Approximate values from a learned model for possibly hypothetical materials:

When Sc4Ga2TeO12 (space group P4/m) is calculated with ML-DD-r2SCANH with spin-orbit coupling, the excess of the least direct gap over the band gap by DD-r2SCANH is 0.063 eV.
When trigonal BaMnTeO6 (space group P312) is calculated with ML-DD-r2SCANH with spin-orbit coupling, the excess of the least direct gap over the band gap by DD-r2SCANH is 0.030 eV.